a Fe gate electrode on a-HfO₂ was studied in ML-DFT-r2SCAN (remark: a learned potential made the glass), where its unrelaxed work of separation equals 2.38 J/m².
Within ML-DFT-r2SCAN, Sc6CoZn5 (space group Cmmm) is found to have a predicted band gap of 0.00 eV.
Within ML-DFT-HSE06, Co4Ga5 (space group P-4c2) is found to have a predicted band gap of 0.00 eV.
silicon scandium titanium oxide glass (Sc/(Si+Sc+Ti) = 0.27, Ti/(Si+Sc+Ti) = 0.05) was studied in ML-DFT-HSE06 (remark: a learned potential made the glass), where its predicted gap with tail states equals 5.09 eV.